Machine-learning estimates, not calculations

1. I4/mcm W5Si3(101) on top of P42/mnm ZnF2(101): surrogate r2SCAN+rVV10 (remark: this method failed a lab check: work of separation) work of separation 1.5 J/m²
2. Fm-3m PbSe(100) on top of F-43m TbNiSb(110): surrogate r2SCAN+rVV10 work of separation 1.2 J/m²
3. P6/mmm YCo5(10-10) on top of Fm-3m RbBr(100): surrogate r2SCAN+rVV10 (remark: this method failed a lab check: work of separation) work of separation 0.6 J/m²
4. Fm-3m Au(111) on top of Cmcm V2B3(010): surrogate r2SCAN+rVV10 work of separation 3.5 J/m²
5. Pb(001) in contact with WSi2(001) (molybdenum disilicide type): surrogate r2SCAN+rVV10 (remark: this method has passed no lab check, and failed one on pairs that react) work of separation 1.5 J/m²
6. P63/mcm Sc5Si3(0001) on top of P63mc CdBr2(0001) [4H polytype]: surrogate r2SCAN+rVV10 (remark: this method failed a lab check: work of separation) work of separation 1.2 J/m²
7. NiAl(110) on MoSi2(101) (molybdenum disilicide structure): surrogate r2SCAN+rVV10 (remark: this method has passed no lab check, and failed one on pairs that react) work of separation 3.6 J/m²
8. P4/mbm Hf3Ge2(100) on R-3c Ni3C(11-23): surrogate r2SCAN+rVV10 work of separation 4.4 J/m²
9. Im-3m V(100) on top of P4/mmm NbRu(110): surrogate r2SCAN+rVV10 work of separation 4.9 J/m²
10. P4/mmm K2PtCl4(001) on Pm-3m RbCaF3(100): surrogate r2SCAN+rVV10 work of separation 0.5 J/m²
11. Fm-3m Pt(111) on Pnma Pt3Ge2(001): surrogate r2SCAN+rVV10 work of separation 2.8 J/m²
12. Pnnm In4Se3(010) on top of F-43m TiPtGe(100): surrogate r2SCAN+rVV10 work of separation 1 J/m²
13. I41/amd YSi2(001) on top of Fd-3m ZnCr2O4(110): surrogate r2SCAN+rVV10 (remark: this method failed a lab check: work of separation) work of separation 1.7 J/m²
14. R-3c AlF3(0001) on top of Pnnm FeP2(010): surrogate r2SCAN+rVV10 work of separation 0.8 J/m²
15. Pm-3m YAg(110) on top of P6/mmm YB2(11-20): surrogate r2SCAN+rVV10 work of separation 2.4 J/m²
16. Cmcm TiSi2(010) on top of Fm-3m K2SnCl6(111): surrogate r2SCAN+rVV10 (remark: this method failed a lab check: work of separation) work of separation 1.5 J/m²
17. Pm-3m HfRu(100) on P63/mmc AuSn(10-11): surrogate r2SCAN+rVV10 work of separation 3.9 J/m²
18. Fm-3m PtSn2(111) on Pnma CaSnO3(010): surrogate r2SCAN+rVV10 (remark: this method failed a lab check: work of separation) work of separation 1.1 J/m²
19. F-43m ZnS(110) on top of Ia-3 Tm2O3(110): surrogate r2SCAN+rVV10 work of separation 1.3 J/m²
20. Pnma ScAlO3(100) on top of P2/c MgWO4(110): surrogate r2SCAN+rVV10 work of separation 1.6 J/m²
21. RuAl(110) in contact with Al2SiO5(101) (andalusite type): surrogate r2SCAN+rVV10 (remark: this method failed a lab check: a work of adhesion's change between two substrates) work of separation 1 J/m²
22. P6/mmm AlB2(10-11) on top of Pa-3 PdAs2(110): surrogate r2SCAN+rVV10 work of separation 1.9 J/m²
23. I4/mmm Pa(101) on top of R-3m Ti8C5(01-12): surrogate r2SCAN+rVV10 work of separation 3.5 J/m²
24. Im-3m Fe(100) on top of P63/mmc Hf(0001): surrogate r2SCAN+rVV10 work of separation 5.1 J/m²
25. Pbcn Mo2C(010) on top of Fm-3m YB12(111): surrogate r2SCAN+rVV10 work of separation 5.4 J/m²
26. Sc(0001) in contact with N-terminated Ti3AlN(001) (antiperovskite type): surrogate r2SCAN+rVV10 (remark: this method has passed no lab check, and failed one on pairs that react) work of separation 3.1 J/m²
27. Pm-3m TmIn3(110) on top of P63/mmc Hf(10-10): surrogate r2SCAN+rVV10 work of separation 2.7 J/m²
28. P63/mmc AuSn(10-11) on top of P-62m Pd2Si(0001): surrogate r2SCAN+rVV10 work of separation 2.1 J/m²
29. Mg(0001) on Ta3N5(011) (pseudobrookite structure): surrogate r2SCAN+rVV10 (remark: this method failed its lab check) work of separation 1.3 J/m²
30. Fm-3m Pb(111) on top of P6/mmm VB2(10-11): surrogate r2SCAN+rVV10 work of separation 1.5 J/m²
31. Pm-3m TbHg(111) on P6222 NbSi2(10-11): surrogate r2SCAN+rVV10 work of separation 2.9 J/m²
32. Fm-3m PbSe(100) on top of Pnma AlO2H(100): surrogate r2SCAN+rVV10 work of separation 0.4 J/m²